Values estimated by a neural network for known or invented materials.

We ran ML-r²SCAN+rVV10 on KAcSeS [R3m] and found that its electron mass (in the ab plane) is 0.58 m_e.
We ran ML-r2SCAN on tetragonal Cd$_{2}$CuO$_{2}$Cl$_{2}$ [I4/mmm, No. 139] and found that its electron mass (in the ab plane) is 0.85 m_e.
When trigonal LuBTeO$_{6}$ [P312, No. 149] is calculated with ML-r2SCAN, the electron mass (in the ab plane) is 0.58 m_e.
We ran ML-r2SCAN on trigonal LaNiIO$_{6}$ [P312, No. 149] and found that its electron mass (in the ab plane) is 0.87 m_e.
When trigonal LiBiGeTe$_{3}$ [P3m1, No. 156] is calculated with ML-r²SCAN+rVV10, the electron mass (in the ab plane) is 0.198 m_e.
When rhombohedral Y$_{2}$MgCoO$_{6}$ [R$\bar{3}$, No. 148] is calculated with ML-r²SCAN+U, the electron mass (in the ab plane) is 5.4 m_e.
When Ba3MgTa2O9 [P321] is calculated with ML-r2SCAN, the electron mass (in the ab plane) is 1.07 m_e.
When trigonal BaCaH$_{2}$O$_{3}$ [P$\bar{3}$m1, No. 164] is calculated with ML-r²SCAN+rVV10, the electron mass (in the ab plane) is 0.65 m_e.
When Co6 F12 Ru1 [R-3] is calculated with ML-r2SCAN, the electron mass (in the ab plane) is 23.0 m_e.
When hexagonal BaCaMn$_{2}$O$_{6}$ [P6$_{3}$/mmc, No. 194] is calculated with ML-r²SCAN+U, the electron mass (in the ab plane) is 2.53 m_e.
We ran ML-r²SCAN+rVV10 on SrAgP [P-6m2] and found that its electron mass (in the ab plane) is 0.34 m_e.
When trigonal LuScCCl$_{2}$ [P3m1, No. 156] is calculated with ML-r²SCAN+rVV10, the electron mass (in the ab plane) is 0.34 m_e.
When trigonal Ba$_{2}$Sr$_{3}$CaMg$_{2}$Ge$_{4}$O$_{16}$ [P3m1, No. 156] is calculated with ML-r2SCAN, the electron mass (in the ab plane) is 0.39 m_e.
We ran ML-r²SCAN+rVV10 on hexagonal K$_{6}$ZnO$_{4}$ [P6$_{3}$mc, No. 186] and found that its electron mass (in the ab plane) is 0.47 m_e.
When tetragonal K$_{2}$SrH$_{4}$ [I4/mmm, No. 139] is calculated with ML-r2SCAN, the electron mass (in the ab plane) is 0.66 m_e.
When tetragonal Sr$_{4}$HfAsP$_{3}$ [P$\bar{4}$m2, No. 115] is calculated with ML-r²SCAN+rVV10, the electron mass (in the ab plane) is 0.68 m_e.
We ran ML-r²SCAN+rVV10 on trigonal Mg$_{2}$O(OH)$_{2}$ [P$\bar{3}$m1, No. 164] and found that its electron mass (in the ab plane) is 0.43 m_e.
We ran ML-r²SCAN+U on tetragonal HgNi$_{2}$F$_{6}$ [P4$_{2}$/mnm, No. 136] and found that its electron mass (in the ab plane) is 0.55 m_e.
We ran ML-r²SCAN+rVV10 on tetragonal CsLiMg$_{2}$As$_{2}$ [P4mm, No. 99] and found that its electron mass (in the ab plane) is 0.281 m_e.
We ran ML-r2SCAN on SrCuMg14O16 [P4/mmm] and found that its electron mass (in the ab plane) is 6.0 m_e.
We ran ML-r²SCAN+U on trigonal LaCrWO$_{6}$ [P$\bar{3}$1c, No. 163] and found that its electron mass (in the ab plane) is 2.05 m_e.
When hexagonal La$_{3}$Nd$_{3}$AlGaNi$_{2}$Te$_{14}$ [P6$_{3}$, No. 173] is calculated with ML-r2SCAN, the electron mass (in the ab plane) is 3.6 m_e.
We ran ML-r2SCAN on rhombohedral Lu$_{2}$ZnZrO$_{6}$ [R3, No. 146] and found that its electron mass (in the ab plane) is 0.52 m_e.
When trigonal GaSiAsSe [P3m1, No. 156] is calculated with ML-r²SCAN+rVV10, the electron mass (in the ab plane) is 0.36 m_e.
When K2CdCl4 [I4/mmm] is calculated with ML-r²SCAN+rVV10, the electron mass (in the ab plane) is 0.43 m_e.
We ran ML-r2SCAN on tetragonal Cs$_{2}$BaP$_{4}$O$_{12}$ [I$\bar{4}$, No. 82] and found that its electron mass (in the ab plane) is 0.51 m_e.
When tetragonal Cs$_{2}$AgZnF$_{6}$ [P4/mmm, No. 123] is calculated with ML-r2SCAN, the electron mass (in the ab plane) is 1.61 m_e.
When NaGaCr2O8 [P-3m1] is calculated with ML-r2SCAN, the electron mass (in the ab plane) is 3.0 m_e.
When tetragonal Gd$_{2}$UO$_{6}$ [P$\bar{4}$2m, No. 111] is calculated with ML-r2SCAN, the electron mass (in the ab plane) is 6.4 m_e.
When Mg3Bi(AlO3)3 [R-3] is calculated with ML-r2SCAN, the electron mass (in the ab plane) is 1.14 m_e.
When rhombohedral KPt$_{3}$RhO$_{6}$ [R$\bar{3}$c, No. 167] is calculated with ML-r2SCAN, the electron mass (in the ab plane) is 4.2 m_e.
When tetragonal Rb$_{2}$CaPbO$_{4}$ [I$\bar{4}$, No. 82] is calculated with ML-r2SCAN, the electron mass (in the ab plane) is 0.57 m_e.